compound	space group	case	method	remark	result
V$_{2}$NiMn (111) surface	No. 225	-	ML-r2SCAN+rVV10	-	surface energy per unit area 2.72 J m-2
VPd$_{2}$Pt$_{3}$ (10$\bar{1}$) surface	No. 11	-	ML-r²SCAN	-	surface energy per unit area 1.94 J m-2
P63/mmc Ti(10-10) on P42/mnm SnO2(100), fit 2	-	-	ML-r2SCAN+rVV10 with HSE06 band edges	this method failed a lab check	n-type barrier height -0.60 eV
Hf2Zr2WC3N2	C2/m	-	ML-r2SCAN, from the Fermi surface	-	average plasma frequency 4.36 eV
Ca2AgBiS4	Fmm2	F on S's site	ML-HSE06	further charges may be stable	charge-state transition level (+/0) referenced to the VBM 1.27 eV
InGa$_{7}$O$_{12}$	No. 2	Si substitutional on Ga (Si$_{Ga}$)	ML-HSE06	further charges may be stable	charge-state transition level (+/0) referenced to the VBM 3.92 eV
Zn$_{5}$Se$_{4}$S	No. 160	Li substitutional on Zn (Li$_{Zn}$)	ML-r2SCAN with HSE06 band edges	further charges may be stable	acceptor ionization energy (0/-) 0.12 eV
NbPtSi on InAlP2(001)	-	-	ML-r2SCAN with HSE06 band edges	this method failed a lab check	n-type barrier height 1.16 eV
TaSb$_{2}$(20$\bar{1}$) on NiSi$_{2}$(111)	-	-	ML-r2SCAN+rVV10	this method failed a lab check	work of separation per unit area 1.32 J m-2
NaGeB3	Pa-3	-	ML-DD-RSH-CAM	-	estimated bandgap energy 3.07 eV
Gd$_{2}$O$_{2}$Te	No. 139	neutral vacant O site (Va$_{O}$), O-rich	ML-r²SCAN	-	defect formation enthalpy ΔH$_{f}$ 6.65 eV
Pnma SnSe(100) on Fm-3m BaTe(100)	-	-	ML-r2SCAN+rVV10 with HSE06 band edges	-	valence band lineup (SnSe measured from BaTe) 0.35 eV